Learned estimates of DFT results.

[ML-RPBE] Ti₄CNS₂(011̄3) slab (P3̄m1): C adsorption energy (RPBE) = 2.23 eV
[ML-r2SCAN+rVV10] hexagonal Be(0001)/tetragonal AgGaS₂(101) interface (remark: this method failed a lab check): interfacial work of separation = 1.11 J m-2
[ML-r2SCAN+U] Ca2Mg3Ni5Pd5O20 (P21/m): hole effective mass m_p* = 3.5 m0
[ML-r2SCAN+rVV10 with HSE06 band edges] BiPS₄ (Ibca), Zr-on-Bi substitution (ZrBi), under the most favorable growth conditions for the defect (remark: further charges may be stable): formation energy with the Fermi level at midgap = 0.22 eV
[ML-r2SCAN] MgScCoCuNi3B3 (I-4): rigidity modulus = 96 GPa
[an ML model of a learned potential] amorphous 90.1SiO₂–6.6Al₂O₃–3.3Y₂O₃ (mol%): mass per unit volume = 2.38 g/cc
[ML-r2SCAN+rVV10 with HSE06 band edges] Zn2TeS (P-4m2), S on Zn's site, in the growth that favours it most (remark: further charges may be stable): formation energy with the Fermi level at midgap = 2.56 eV
[ML-r2SCAN] amorphous 81HfO₂–19SrO (mol%) (remark: a learned potential made the glass): static k value = 17.4